Surrogate-model predictions

We ran surrogate r2SCAN+rVV10 on Ag(100) on top of AgAlSe2(103) (remark: this method failed a lab check: work of separation) and found that its work of separation is 1 J/m².
We ran surrogate r2SCAN+rVV10 on SrPd2(100) on top of V(110) and found that its work of separation is 3.2 J/m².
When cubic C(111) on top of Mg3NF3(100) is calculated with surrogate r2SCAN+rVV10, the work of separation is 1.6 J/m².
When K3Bi(10-10) on top of LaYO3(110) is calculated with surrogate r2SCAN+rVV10, the work of separation is 0.7 J/m².
We ran surrogate r2SCAN+rVV10 on the V(110)–C-terminated Ti3AlC(111) interface (remark: this method has passed no lab check, and failed one on pairs that react) and found that its work of separation is 5.5 J/m².
When Pd4S(110) on top of Zn2PN3(100) is calculated with surrogate r2SCAN+rVV10 (remark: this method failed a lab check: work of separation), the work of separation is 1.9 J/m².
When TaN(10-10) (P-62m) on top of Sr2TiO4(001) is calculated with surrogate r2SCAN+rVV10 (remark: this method failed a lab check: work of separation), the work of separation is 1.9 J/m².
When hexagonal C(0001) on top of TaC(100) is calculated with surrogate r2SCAN+rVV10, the work of separation is 0.6 J/m².